# Values estimated by a neural network for real and hypothetical materials (not first-principles results)

Formula & Space group & Method & DOS(E$_F$) (with SOC) [per eV per atom] \\
\hline
orthorhombic Eu$_5$Cd$_2$Sb$_5$O & Cmcm & ML-r²SCAN+rVV10 & 0.9 \\
orthorhombic copper zinc germanide (Cu$_4$Zn$_3$Ge) & Immm & ML-r2SCAN & 0.23 \\
La5RuSn2 & Pbam & ML-r²SCAN+rVV10 & 0.8 \\
TiRhZn2 & P21/m & ML-r2SCAN & 0.43 \\
Y3Ru2Cd & P4/mmm & ML-r2SCAN & 0.54 \\
monoclinic copper manganese telluride (CuMnTe$_4$) & Pm & ML-r2SCAN & 0.40 \\
tetragonal intermetallic TiIrPdGa & I$\bar{4}$m2 & ML-r2SCAN & 0.17 \\
tetragonal Mn$_2$ZnCrFe$_3$Ni$_{17}$ & P4/mmm & ML-r2SCAN & 0.54 \\
orthorhombic intermetallic Sc$_6$CuAu$_5$ & Cmmm & ML-r2SCAN & 0.59 \\
tetragonal intermetallic SrAcInGa$_7$ & P$\bar{4}$m2 & ML-r2SCAN & 0.27 \\
La2Ti9Bi4Sb & Pnnm & ML-r²SCAN+rVV10 & 0.61 \\
Ti3IrAl2N & Cm & ML-r2SCAN & 0.51 \\